Machine-learning estimates for real and hypothetical materials:

ML-r²SCAN run on NiSc4Te [Pnma, orthorhombic] finished: E_form = -0.63 eV atom⁻¹